Surrogate-model predictions

Ir3Si (001) [I4/mcm]/In (110) [I4/mmm] by ML-r2SCAN+rVV10 => separation work 3.4 J/m²
Cmce Ga(111) on Pmc21 InGaN2(100) [wurtzite (11-20)] by ML-r2SCAN+rVV10 (remark: this method failed a lab check: work of separation) => separation work 1.96 J/m²